crystal & symmetry & system & functional & ionization potential [eV] \\
\hline
InSiS3 & P-31m, No. 162 & (0001) slab, from the bulk band edges & ML-r²SCAN+rVV10 & 6.41 \\
Ba2RaTi3O9 & Cmm2, No. 35 & (110) slab, from the bulk band edges & ML-DFT (r2SCAN) & 5.59 \\
KHg(OCN)3 & Pnma, No. 62 & (210) slab, from the bulk band edges & ML-DFT (r2SCAN) & 6.91 \\
CsYbVO4·H2O & Pmn21, No. 31 & (010) slab, from the bulk band edges & ML-hybrid DFT (HSE06) & 3.70 \\